We used a machine-learned model to estimate what the named method would give for every value below; these are not calculations or measurements. Some random noise has been added.

In the case of a single H atom replacing Te with the V_Zn defect as its nearest neighbour in zinc-blende ZnTe (remark: all defects neutral), the pairwise binding energy from estimated HSE06 is 1.7 eV.
According to estimated HSE06, the pair stabilization energy (energy saved by combining two neutral defects into a neutral complex) for a single Ge atom replacing Zn and the Ta-on-Zn substitution on neighbouring sites in wurtzite ZnO equals about 0.16 eV.
Turning to a pair of adjacent defects in zinc-blende GaAs comprising the Sn_Ga substitutional defect and a single vanadium interstitial (remark: all defects neutral), the estimated HSE06 pairwise binding energy amounts to 0.3 eV.
If you need the interfacial work of separation (both surfaces relaxed, impurity retained by the one that binds it more strongly) for the Sb(0001)/wurtzite-type ZnO(10-10) stack with F at an areal density of 3.0 nm^-2 between the layers (remark: not checked against measurements), estimated r2SCAN gives 0.5 J/m2.
Within the estimated r2SCAN+rVV10 approximation, the work of separation (relaxed, with the impurity staying on whichever surface gives the lower energy) for the Sn(100)/Fe2P-type Pd2Si(11-21) interface after the addition of 12.2 atoms/nm² of N (remark: this method has passed no lab check, and failed one on pairs that react) takes the value about 1.27 J/m2.
Using estimated HSE06, we find that the pair binding energy (energy of the isolated neutral defects minus that of the neutral pair) for the first-neighbour pair formed by Br occupying one O site and an interstitial Ag atom in TiO2 (P42/mnm) is -0.7 eV.
For Mg on the Si sublattice at the plane of contact between NbSi2 and SiGe(110) (remark: an idealized interface), the segregation energy (energy change on moving the dopant from inside the semiconductor to its most stable interface site) at the estimated r2SCAN level of theory is -2.4 eV.
The estimated r2SCAN+rVV10 prediction for the relaxed work of adhesion of aluminium diboride-type ScB2(10-11) coated with Ca(001), with 2.4 atoms of B per square nanometre at the boundary (remark: this method has passed no lab check, and failed one on pairs that react) is 1.79 J/m².
For the Au_i defect paired with Br at a site normally held by Si at nearest-neighbour distance in silicon, the pair binding strength (energy by which the neutral pair lies below its separate neutral constituents) expected from estimated HSE06 is 2.15 eV.
The predicted binding energy (cost of moving the two defects far apart, all species neutral) for a vacancy on the Zr sublattice immediately neighbouring S on the O sublattice in zircon, ZrSiO4, using estimated HSE06, is 5.5 eV.
For an interface between IrSi and SiGe(001) containing one Mn atom in an interstitial position (remark: an idealized interface), the dopant segregation energy (best interface site relative to the semiconductor interior, negative if the interface is preferred) expected from estimated r2SCAN is -1.50 eV.
The short answer is that the estimated r2SCAN+rVV10 work of separation (relaxed separated slabs minus the joined interface, per unit area, with the impurity on its preferred side) for an overlayer of Ru(0001) on YVO4(100) (zircon structure) with an amount of Mn equivalent to 3/4 ML at the buried interface (remark: this method failed a lab check: a work of adhesion's change between two substrates) is about 1.8 J/m2.
The short answer is that the estimated HSE06 defect binding energy (pair and separate parts all uncharged, positive means bound) for one Al atom in an interstitial position in the first coordination shell of interstitial Co in Ge (Fd-3m) is 1.5 eV.
The estimated HSE06 number for the defect-defect binding energy of the Al_i defect as a nearest neighbour of one N atom in place of a host S atom in bulk 2H-WS2 (remark: all defects neutral) is 2.44 eV.
What does estimated r2SCAN give for the interfacial segregation energy of an interstitial W atom at the interface of IrGe on Si(111) (remark: an idealized interface)? -2.0 eV.
